Estimated by a model fitted to DFT

## polar orthorhombic HfO2 (space group Pca21), Fe on the Hf site next to Sn in place of one Hf atom
estimated HSE06 results
binding energy (positive if they attract) (Fe_Hf(-1) + Sn_Hf(0) → Fe_Hf–Sn_Hf(-1)): 0.06 eV

## 4H-SiC (space group P63mc), Ge on C's site next to Sc on Si's site
ML-predicted HSE06 results
fixed-charge binding energy for Ge_C(+1) + Sc_Si(0) → Ge_C–Sc_Si(+1): 0.9 eV